# Values estimated by a neural network (not calculations)

We ran ML-r²SCAN+rVV10 with HSE06 band edges on monoclinic scandium niobate (110) contacted by fluorite-type nickel disilicide (110) (remark: this method failed a lab check) and found that its n-SBH is 1.00 eV.

When a-Si0.16As0.31Sb0.04Te0.41S0.08 is calculated with an ML model of a learned potential, the density ρ is 4.51 g cm⁻³.

When orthorhombic thallium iodide (010) contacted by cubic yttrium antimonide (100) is calculated with ML-r²SCAN+rVV10 with HSE06 band edges (remark: this method failed a lab check), the n-SBH is 0.59 eV.

When Be15CdGe16P32 (space group No. 81) is calculated with ML-HSE06, the estimated band-gap energy is 1.55 eV.

When CdHf2TiN4 (space group P-1) is calculated with ML-OFR2, the ΔHf is -1.46 eV atom⁻¹.

We ran ML-r²SCAN+rVV10 on a dilute S impurity in Bi (space group No. 12) and found that its enthalpy of solution from the pure element is 0.09 eV.

We ran ML-r2SCAN on Na4O(NO2)2 (space group No. 68) and found that its estimated band-gap energy is 0.56 eV.

We ran ML-r²SCAN+rVV10 on cesium radium oxide (Cs2Ra3O4) (space group No. 166) and found that its compression modulus is 34.3 GPa.

When Nb3AlCu8Ge2C2 (space group P4/mmm) is calculated with ML-r2SCAN, the Drude plasma frequency is 3.79 eV.

When the Al0.375Ga0.625As0.5625Sb0.4375/InGaAs (93.75% In) heterojunction (substrate: InP(001)) is calculated with ML-HSE06 + SOC (remark: this method failed a lab check), the ΔEv (Al0.375Ga0.625As0.5625Sb0.4375 relative to In0.9375Ga0.0625As) is 0.07 eV.

When Ir in Pt at 900 K is calculated with ML-r2SCAN, the free energy of solute segregation to grain boundaries is 0.05 eV.

When MoRu3 intermetallic (space group No. 194) is calculated with ML-r2SCAN, the ΔHf is -0.04 eV atom⁻¹.